non-crystalline Se-Ge-Si (27 at.% Ge and 15 at.% Si, balance Se)
functional: ML-r2SCAN+rVV10
remark: a learned potential made the glass
mean nearest-neighbour bond distance: 2.403 Å